Neural-network predictions for known or invented materials (not calculations)

Cu3(TeO3)Br3 (space group P-1, no. 2); ML-r²SCAN; log-log slope of magnetic moment versus volume 0.13